Surrogate-model predictions

- Mo2N(100) [I41/amd] with a TiH2(101) [I4/mmm] overlayer: ML-predicted r2SCAN+rVV10 interface separation energy 2.77 J/m²
- Al3Sc(111) on WSi2(110) (molybdenum disilicide structure): ML-predicted r2SCAN+rVV10 (remark: this method has passed no lab check, and failed one on pairs that react) work of interfacial separation per unit area 2.96 J/m²
- W(110) [Im-3m] with a TmAu(111) [Pm-3m] overlayer: ML-predicted r2SCAN+rVV10 interface separation energy 3.19 J/m²
- Ni3Sn4(100) [C2/m] with a Sc2C(01-11) [P-3m1] overlayer: ML-predicted r2SCAN+rVV10 interface separation energy 2.97 J/m²
- FeSe2(010) [Pnnm] with a Co2MnSi(110) [Fm-3m] overlayer: ML-predicted r2SCAN+rVV10 (remark: this method failed a lab check: work of separation) interface separation energy 1.9 J/m²
- Ba(110) on a SiO2(001) (α-cristobalite type) substrate: ML-predicted r2SCAN+rVV10 (remark: this method failed a lab check: a work of adhesion's change between two substrates) work of interfacial separation per unit area 2.75 J/m²
- ScB2(0001) [P6/mmm] with a SrPd5(10-10) [P6/mmm] overlayer: ML-predicted r2SCAN+rVV10 interface separation energy 4.56 J/m²
- ScAlO3(110) [Pnma] with an AlTaO4(010) [Pbcn] overlayer: ML-predicted r2SCAN+rVV10 interface separation energy 2.35 J/m²
- Ga(010) on LiGaO2(100) (β-NaFeO2 structure): ML-predicted r2SCAN+rVV10 (remark: this method failed a lab check: a work of adhesion's change between two substrates) work of interfacial separation per unit area 1.66 J/m²
- Pnnm CuSe2(010) on P4/mmm TlAlF4(001): ML-predicted r2SCAN+rVV10 (remark: this method failed a lab check: work of separation) interface separation energy 0.27 J/m²
- NbIr3(111) [Pm-3m] with a Mo2GaC(0001) [P63/mmc] overlayer: ML-predicted r2SCAN+rVV10 interface separation energy 5.48 J/m²
- P6/mmm ThNi2(10-11) on Fd-3m LuIr2(100): ML-predicted r2SCAN+rVV10 interface separation energy 3.62 J/m²
- Pr2O3(0001) [P-3m1] with a MnPd(001) [P4/mmm] overlayer: ML-predicted r2SCAN+rVV10 (remark: this method failed a lab check: work of separation) interface separation energy 1.65 J/m²
- Mg3Nb6O11(11-20) [P-3m1] with a BeSe(110) [F-43m] overlayer: ML-predicted r2SCAN+rVV10 interface separation energy 1.01 J/m²
- ZrRh3(110) [Pm-3m] with an Y3Ge4(001) [Cmcm] overlayer: ML-predicted r2SCAN+rVV10 interface separation energy 4.21 J/m²
- BaAu2P4(001) [Fddd] with a GdTaO4(001) [P2/c] overlayer: ML-predicted r2SCAN+rVV10 interface separation energy 0.84 J/m²